# Machine-learning estimates for real and hypothetical materials (not first-principles results)

[ML-r²SCAN+rVV10] ZrOS(110) [P2_13]/CuInSe2(101) [I-42d] stack: shortest nearest-neighbor distance across the interface = 2.3 Å
[ML-r²SCAN shifted to the HSE06 gap] La3Ti2Ag3S3O7 (P222_1, no. 17): index of refraction at 589 nm = 2.6